ML-r2SCAN+rVV10 predicts that B10 Cl4 Ga1 H6 N1 Se2 (P-1, #2) has a valence-band separation Ev1 − Ev2 of 0.03 eV. ML-r2SCAN predicts that As1 Bi1 Ca2 O6 (P21/c, #14) has a valence-band separation Ev1 − Ev2 of 0.09 eV. ML-r2SCAN gives Au2 F8 Mg1 (I422, #97) a valence-band separation Ev1 − Ev2 of 0.01 eV. ML-r2SCAN predicts that Ba3 Ge1 S1 (Pnma, #62) has a valence-band separation Ev1 − Ev2 of 0.00 eV. ML-r2SCAN+rVV10 gives Cs2 Se4 Sn3 (Fmmm, #69) a valence-band separation Ev1 − Ev2 of 0.48 eV. ML-r2SCAN+rVV10 gives H28 Hg22 N4 O6 (C2/c, #15) a valence-band separation Ev1 − Ev2 of 0.07 eV. ML-r2SCAN gives FrAl(SeO4)2 (P-3) a valence-band separation Ev1 − Ev2 of 0.00 eV. ML-r2SCAN+rVV10 gives La2PI2F (Ibam) a valence-band separation Ev1 − Ev2 of 0.06 eV. ML-r2SCAN gives LiAlSi3O8 (P-1) a valence-band separation Ev1 − Ev2 of 0.01 eV. ML-r2SCAN gives Pr4 S12 Zr3 (R3c, #161) a valence-band separation Ev1 − Ev2 of 0.03 eV. ML-r2SCAN predicts that Al2 Ge1 O9 Si2 (Cc, #9) has a valence-band separation Ev1 − Ev2 of 0.01 eV. ML-r2SCAN+rVV10 gives Pd1 Po2 Rb2 (Immm, #71) a valence-band separation Ev1 − Ev2 of 0.08 eV. ML-r2SCAN gives Bi24 S41 V2 (P222, #16) a valence-band separation Ev1 − Ev2 of 0.01 eV. ML-r2SCAN predicts that K2 Mg2 O6 Te1 (P42/mmc, #131) has a valence-band separation Ev1 − Ev2 of 0.01 eV. ML-r2SCAN+rVV10 gives Ag2 As2 Cl18 Na7 Np1 (I-4m2, #119) a valence-band separation Ev1 − Ev2 of 0.02 eV. ML-r2SCAN predicts that CrHfTiO7 (R-3) has a valence-band separation Ev1 − Ev2 of 0.00 eV. ML-r2SCAN gives Np1 O6 Y1 Zn1 (P-31c, #163) a valence-band separation Ev1 − Ev2 of 0.00 eV. ML-r2SCAN+rVV10 gives C5H11Cl2NO2SbSe (P1) a valence-band separation Ev1 − Ev2 of 0.21 eV. ML-r2SCAN+rVV10 gives C8H24InGaSi2 (P-1, #2) a valence-band separation Ev1 − Ev2 of 0.02 eV. ML-r2SCAN+rVV10 predicts that La1 Se4 V1 (P-1, #2) has a valence-band separation Ev1 − Ev2 of 0.09 eV. ML-r2SCAN predicts that H1 O8 S2 Tl1 (C2/m, #12) has a valence-band separation Ev1 − Ev2 of 0.12 eV. ML-r2SCAN+rVV10 predicts that B2 Ca1 Ge2 O8 (P-1, #2) has a valence-band separation Ev1 − Ev2 of 0.08 eV. ML-r2SCAN predicts that As1 Cs1 H4 (I4mm, #107) has a valence-band separation Ev1 − Ev2 of 1.29 eV. ML-r2SCAN gives Sr3(BO3)2 (R3m) a valence-band separation Ev1 − Ev2 of 0.12 eV.